Predictions of a model fitted to DFT (not first-principles results)

BaMgZnAs2 (space group Cmc2_1), (100) surface plane, from the bulk band edges by ML-HSE => E_vac − E_VBM 4.12 eV
RhBiS (space group Pbca) by ML-r²SCAN => bulk modulus B 118 GPa
amorphous silicon yttrium phosphorus magnesium oxide (Si0.56Y0.28P0.09Mg0.07O1.835) by ML-r2SCAN+rVV10 (remark: a learned potential made the glass) => E_form -3.18 eV/atom
Na4Li3Se (space group P4/nmm) by ML-r²SCAN => predicted bandgap energy 0.00 eV
Li2AgSiO4 (space group P1) by ML-r²SCAN => elastic shear modulus 36.1 GPa
Cd5Te4S (space group R3m) by ML-r2SCAN and r2SCAN+rVV10 => ε_inf 7.26
PoSe2 (space group P2_1/c) by ML-r2SCAN+D4 => elastic shear modulus 11.7 GPa
LuU4VC2N7 (space group Pm), neutral carbon vacancy defect (Va_C), C-rich limit by ML-r²SCAN => E_f 0.43 eV
Rb2CsCaF5 (space group P4/mmm) by ML-r²SCAN => electron effective mass m* 0.55 m₀
Ba2La4O3N3 (space group P-3m1) by ML-r2SCAN+rVV10 => bulk modulus B 109 GPa
Ni6Ir (space group C2/c), (11-1) surface by ML-r²SCAN => r²SCAN adsorption energy of F -0.73 eV
CuZrTiSe4 (space group Imma) by ML-r²SCAN => bulk modulus B 75 GPa
MgIrIn5 (space group Pm-3m) by ML-r²SCAN => heat of formation -0.15 eV/atom
CrSbS3 (space group Pnma), (001) surface by ML-r2SCAN+rVV10 => surface energy σ 0.33 J m-2
Zr5Te6 (space group P-3m1) by ML-r2SCAN+rVV10 => predicted bandgap energy 0.00 eV
Al5C3N (space group P6_3mc), (21-30) surface plane, from the bulk band edges by ML-HSE => E_vac − E_VBM 4.54 eV
Si0.3125Ge0.65625Sn0.03125/Si0.15625Ge0.84375 on Ge(110) by ML-HSE06 + SOC (remark: this method failed a lab check) => conduction band offset (Si0.15625Ge0.84375 relative to Si0.3125Ge0.65625Sn0.03125) 0.01 eV
V2Ir3Ga (space group P4/mmm), (001) surface plane by ML-r²SCAN => work function φ 4.27 eV
CeSc2Co2Si2 (space group R3m) by ML-GGA-PBEsol => elastic shear modulus 46.2 GPa
Pa-3 MgTe2(100) on R3m InGaZnO4(11-20) by ML-r2SCAN+rVV10 with HSE06 band edges => valence band offset (MgTe2 relative to InGaZnO4) 2.41 eV
GeS monolayer supported on Al(100) by ML-r2SCAN+rVV10 => work per unit area to rigidly separate the interface 0.58 J m-2
Sr3LaWN5 (space group Cmcm), (111) surface by ML-r²SCAN => E_vac − E_VBM 2.41 eV
Rb2CuVO4 (space group P-4) by ML-r2SCAN, quasi-harmonic to first order => average linear CTE at room temperature (r2SCAN) 21.3 ppm/°C
crystalline Tc3Mo on an amorphous HfSiO4 substrate, interfacial oxygen 7 nm⁻² by ML-r²SCAN (remark: a learned potential made the glass) => unrelaxed Wad 1.32 J m-2
R-3m LiCoO2(10-14) on I-42d CuInSe2(101) by ML-r2SCAN+rVV10 with HSE06 band edges => valence band offset (LiCoO2 relative to CuInSe2) -1.36 eV
La6Se2S4O3 (space group P3_112) by ML-r2SCAN+rVV10 => heat of formation -3.01 eV/atom
a-Si29.3Mg7.3O58.3N5.1 by ML-r2SCAN+rVV10 (remark: a learned potential made the glass) => E_form -2.78 eV/atom
a-Te-Sb-As (26 at.% Sb and 21 at.% As, balance Te) by ML-r2SCAN+rVV10 (remark: a learned potential made the glass) => mass density 5.70 g/cm^3
a-Si-S-Se-Ge (34 at.% S, 13 at.% Se and 6 at.% Ge, balance Si) by ML-HSE (remark: a learned potential made the glass) => predicted bandgap without tail states 2.46 eV
Cs2Cd2Po2Se (space group C2/m) by ML-r2SCAN+rVV10 => predicted bandgap energy 1.32 eV
C (space group P6_3/mmc), Ca at infinite dilution by ML-r2SCAN+rVV10 => enthalpy of dissolution of the solute from its elemental form 6.82 eV
monolayer SnO on CuZn(110) by ML-r2SCAN+rVV10 with HSE06 band edges (remark: this method failed a lab check) => barrier height ΦBn 1.44 eV